Estimated by a model fitted to DFT

1. 4H-SiC, Pd_Si substitutional defect next to the N_i defect: estimated HSE06 (remark: shallow levels aren't counted) -2/-3 charge-state transition energy above the VBM 3.12 eV
2. germanium, complex of one Sr atom in place of a host Ge atom and Bi substituting for Ge at nearest-neighbour separation: surrogate HSE06 (remark: shallow levels aren't counted) position of the +1/0 level above the VBM 0.23 eV
3. crystalline InGaZnO4, with Ga and Zn ordered in rows, Cd at a site normally held by In directly beside P substituting for O: ML-estimated HSE06 (remark: shallow levels aren't counted) (-1/-2) level measured from the valence band maximum 2.63 eV
4. wurtzite AlN (space group P63mc), one N atom in place of a host Al atom adjacent to one Cd atom in place of a host Al atom: estimated HSE06 (remark: shallow levels aren't counted) ε(-1/-2) referenced to the valence band edge 3.68 eV
5. α-Al2O3, substitutional Fe on the Al site and the Y_Al substitutional defect on neighbouring sites: ML-predicted HSE06 (remark: shallow levels aren't counted) thermodynamic +2/+1 level above the valence band 0.51 eV
6. zinc-blende ZnTe, interstitial oxygen beside substitutional silver on the zinc sublattice: ML-predicted HSE06 (remark: shallow levels aren't counted) energy of the +1/0 transition above the valence band top 0.03 eV
7. zircon-type HfSiO4, nearest-neighbour configuration of Al at a site normally held by Hf and Zr substituting for Si: ML-HSE06 (remark: shallow levels aren't counted) thermodynamic charge transition level (-2/-3) from the valence band 7.04 eV
8. β-Si3N4 (space group P63/m), first-neighbour pair formed by one Ge atom in place of a host Si atom and Re occupying one Si site: ML-estimated HSE06 (remark: shallow levels aren't counted) transition level above valence band (0/-1) 4.12 eV